Estimates, from a fitted model

Columns: ML-estimated bulk modulus [GPa]; ML-estimated thermal conductivity [W/(m K)]
FeCoB, 230 24.1
AgPdMn, 110 48.7
Ir0.79Re0.21, 360 73
GaAs2O4, 36 2.62
Li5Re0.8Cl0.2O6, 80 2.66
LiMgF3, 90 6.8
Br3CoRb, 17 0.86
Cs3Fe2IrO6, 58 2.37